* hexagonal Tb₂NiAs₂ (P6₃/mmc), point defect V_As×, arsenic chemical potential at its upper limit: ML-r²SCAN ΔEf 4.12 eV